# Properties predicted by machine learning for materials that may not exist (not simulated directly)

ML-r2SCAN gives Ba₈Sb₄OF₂ [I4/mmm] a r2SCAN high-frequency relative permittivity of 7.42.
ML-r2SCAN gives K2Mg2AsP [P4mm] a hole effective mass of 0.92 m0.